Machine-learning estimates, not calculations

We ran surrogate HSE06 on a Li atom occupying a Zr site paired with a Li_i interstitial in monoclinic ZrO2 and found that its binding energy of the pair in charge state 0 is 1.15 eV.
When a cobalt atom at an interstitial site beside silicon in place of one nitrogen atom in bulk hexagonal BN is calculated with ML-predicted HSE06, the binding energy (positive if they attract) (Fermi level at mid-gap) is 2.19 eV.
We ran ML-estimated HSE06 on the first-neighbour pair formed by a single Mo atom replacing Al and the Cu_i defect in alpha-Al2O3 (R-3c) and found that its binding energy of the +2 complex is 0.15 eV.
When the As_O-C_Zn pair in wurtzite ZnO is calculated with ML-estimated HSE06, the binding energy for all-neutral constituents is 3.36 eV.